Estimated by a model fitted to DFT

{"formula": "I4/mcm Ir3Si(001) on P21/m HfSe3(001)", "xc": "ML-predicted r2SCAN+rVV10", "remark": "this method failed a lab check: work of separation", "interfacial work of separation [J/m^2]": 1.6}
{"formula": "Imm2 Cu2SnTe3(101) on Fm-3m Pd(111)", "xc": "ML-predicted r2SCAN+rVV10", "interfacial work of separation [J/m^2]": 2.26}
{"formula": "TiAl (110) on top of MgSiAs2 (110)", "xc": "ML-predicted r2SCAN+rVV10", "remark": "this method failed a lab check: work of separation", "interfacial work of separation [J/m^2]": 1.8}
{"formula": "Si-terminated V3Si (111) with an Al3Sc (111) overlayer", "xc": "ML-predicted r2SCAN+rVV10", "remark": "this method has passed no lab check, and failed one on pairs that react", "interfacial work of separation [J/m^2]": 2.88}
{"formula": "ZrB12 (110) on top of Cr (100)", "xc": "ML-predicted r2SCAN+rVV10", "interfacial work of separation [J/m^2]": 5.56}
{"formula": "SiTe2 (01-11) on top of Gd2BiO2 (101)", "xc": "ML-predicted r2SCAN+rVV10", "interfacial work of separation [J/m^2]": 0.91}
{"formula": "Pm-3m CsPbCl3(110) on P4/nmm BaHI(001)", "xc": "ML-predicted r2SCAN+rVV10", "interfacial work of separation [J/m^2]": 0.26}
{"formula": "P63/mmc Zr3Al3C5(0001) on Fm-3m LaH2(111)", "xc": "ML-predicted r2SCAN+rVV10", "interfacial work of separation [J/m^2]": 2.12}
{"formula": "W2C (010) on top of CaSb2O6 (11-20)", "xc": "ML-predicted r2SCAN+rVV10", "remark": "this method failed a lab check: work of separation", "interfacial work of separation [J/m^2]": 4.35}
{"formula": "Co2MnSn (111) on top of MgS (100)", "xc": "ML-predicted r2SCAN+rVV10", "remark": "this method failed a lab check: work of separation", "interfacial work of separation [J/m^2]": 1.45}
{"formula": "LuS (100) on top of Cd (10-11)", "xc": "ML-predicted r2SCAN+rVV10", "interfacial work of separation [J/m^2]": 1.22}
{"formula": "Fm-3m Rh(111) on Im-3m K(110)", "xc": "ML-predicted r2SCAN+rVV10", "interfacial work of separation [J/m^2]": 1.25}
{"formula": "Ru5Si3 (110) on top of Na2S (111)", "xc": "ML-predicted r2SCAN+rVV10", "remark": "this method failed a lab check: work of separation", "interfacial work of separation [J/m^2]": 1.05}
{"formula": "P4/mmm NbIr(100) on Fm-3m PbS(100)", "xc": "ML-predicted r2SCAN+rVV10", "remark": "this method failed a lab check: work of separation", "interfacial work of separation [J/m^2]": 2.38}
{"formula": "CoGe (100) on top of Nb5Te4 (110)", "xc": "ML-predicted r2SCAN+rVV10", "interfacial work of separation [J/m^2]": 1.38}
{"formula": "Ta2B (101) on top of Ni2Si (101)", "xc": "ML-predicted r2SCAN+rVV10", "interfacial work of separation [J/m^2]": 4.65}